Neural-network predictions for known or invented materials (not simulated directly)

[ML-r²SCAN] Zn7PtSr2 (No. 115): bulk elastic modulus = 62 GPa